A machine-learned model estimated all of the following values to approximate the stated functional; they are not calculations or measurements. Some random noise has been added.

Evaluating the segregation energy (final minus initial energy as the dopant leaves the semiconductor interior for the best interface site) for the Li interstitial at the interface between V3Pt (relaxed from COD 1538794) and Si(111) (remark: an idealized interface) with ML-estimated r2SCAN gives -0.6 eV.
Applied to one Ge atom in place of a host Si atom at the interface of Y5Ge3 (Mn5Si3 type) on Si(111) (remark: an idealized interface), ML-estimated r2SCAN gives the segregation energy (energy change on moving the dopant from inside the semiconductor to its most stable interface site) as about -0.1 eV.
For reference, the ML-estimated r2SCAN segregation energy (dopant energy at the best interface site minus that inside the semiconductor) for Ru at an interstitial site located at the Si(111)/ScSi boundary (remark: an idealized interface) is -2.0 eV.
Result for In occupying one Si site where NbC meets SiGe(110) (remark: an idealized interface), ML-estimated r2SCAN level, dopant segregation energy (positive if the dopant prefers the semiconductor interior to every interface site): about -0.8 eV.
The segregation energy (final minus initial energy as the dopant leaves the semiconductor interior for the best interface site) obtained with ML-estimated r2SCAN for substitutional Sn on the Si site at the plane of contact between Sc3Si5 and SiGe(001) (remark: an idealized interface) is about -0.17 eV.
In ML-estimated r2SCAN, the interfacial dopant segregation energy associated with Li at an interstitial site at the interface between Pt2Ge and Si(001) (remark: an idealized interface) is -1.3 eV.
In this work, the interface segregation energy (referenced to the dopant inside the semiconductor, negative if the best interface site attracts it) for Sn at a site normally held by Si at the buried interface of amorphous Si0.9Ge0.1O2-covered Si(001) (remark: an idealized interface; a learned potential made the glass) at the ML-estimated r2SCAN level is about -0.3 eV.
